Estimates for ideal, clean interfaces

Compound	Theory	Remark	Work of separation [J/m²]
hexagonal tantalum disulfide (0001) on top of palmierite-type barium orthovanadate (0001)	ML-predicted r2SCAN+rVV10	this method failed a lab check: work of separation	0.39
Pmmn Cu3Al(100) on C2/m Nb2Se(100)	ML-predicted r2SCAN+rVV10	-	2.14
rhombohedral barium hexafluorostannate (10$\bar{1}$0) on top of tetragonal zirconia(001)	ML-predicted r2SCAN+rVV10	-	1.22
zinc-blende beryllium telluride (100) on top of tetragonal AgIn$_{5}$Se$_{8}$(001)	ML-predicted r2SCAN+rVV10	-	0.98
vanadium(110) bonded to lithium phosphate (010)	ML-predicted r2SCAN+rVV10	this method failed a lab check: a work of adhesion's change between two substrates	0.97
rhombohedral thallium antimony telluride (0001) on top of rhombohedral RbHoS$_{2}$(10$\bar{1}$4)	ML-predicted r2SCAN+rVV10	-	0.32
D8m pentavanadium trisilicide (100) on top of bcc molybdenum(110)	ML-predicted r2SCAN+rVV10	-	4.78
tetragonal Mo$_{3}$B$_{2}$(110) on top of cubic copper(I) iodide (110)	ML-predicted r2SCAN+rVV10	this method failed a lab check: work of separation	1.83
hexagonal vanadium diboride (10$\bar{1}$2) on top of tetragonal barium orthostannate (001)	ML-predicted r2SCAN+rVV10	this method failed a lab check: work of separation	1.36
P63/mmc Zr(0001) on I-42d CdSnAs2(110)	ML-predicted r2SCAN+rVV10	this method failed a lab check: work of separation	2.6
β-W(100) on top of monoclinic tantalum diantimonide (001)	ML-predicted r2SCAN+rVV10	-	4.34
orthorhombic dimolybdenum carbide (111) on top of hexagonal titanium diboride (10$\bar{1}$2)	ML-predicted r2SCAN+rVV10	-	4.93
hexagonal zirconium(10$\bar{1}$0) on top of hexagonal AuSn(10$\bar{1}$1)	ML-predicted r2SCAN+rVV10	-	3.05
cubic niobium carbide (100) on top of tetragonal zinc tin phosphide (110)	ML-predicted r2SCAN+rVV10	this method failed a lab check: work of separation	0.96
P2/c ScNbO4(010) on Pnma Mg2SiO4(010)	ML-predicted r2SCAN+rVV10	-	1.8
tetragonal tin(110) on top of rhombohedral alumina(0001)	ML-predicted r2SCAN+rVV10	this method failed a lab check: work of separation	0.74
P4/mmm FePt(100) on P63/mmc Ru(10-11)	ML-predicted r2SCAN+rVV10	-	4.97
cubic silicon(100) on top of tetragonal barium tungstate (001)	ML-predicted r2SCAN+rVV10	-	0.82
hexagonal Sc$_{5}$Si$_{3}$(10$\bar{1}$0) on top of MAX-phase Zr$_{2}$InN(0001)	ML-predicted r2SCAN+rVV10	-	3.49
CsCl-type NdZn(110) on top of tetragonal titanium trialuminide (112)	ML-predicted r2SCAN+rVV10	-	2.42
hexagonal niobium nitride (10$\bar{1}$0) on top of orthorhombic SrSn(111)	ML-predicted r2SCAN+rVV10	-	1.41
Im-3m W(110) on I4/mmm MoSi2(101)	ML-predicted r2SCAN+rVV10	-	4.57
chromium(110) bonded to Al-terminated Ti$_{2}$AlN(0001)	ML-predicted r2SCAN+rVV10	this method has passed no lab check, and failed one on pairs that react	3.74
Fm-3m Co2FeAl(111) on Cmcm ScSi(111)	ML-predicted r2SCAN+rVV10	-	3.55